# Neural-network predictions for materials that may not exist

formula & space group & method & estimated energy band gap [eV] \\
\hline
tetragonal Rh$_{2}$Si & P4$_{2}$/mnm & ML-HSE06 & 0.00 \\
rhombohedral KBa$_{3}$As$_{24}$Pd$_{16}$ & R$\bar{3}$m & ML-HSE06 & 0.00 \\
triclinic Ca$_{3}$ScAgS$_{5}$ & P$\bar{1}$ & ML-HSE06+D3 & 2.30 \\
triclinic C$_{13}$H$_{9}$NO$_{3}$ & P$\bar{1}$ & ML-DD-RSH-CAM with spin-orbit coupling & 4.32 \\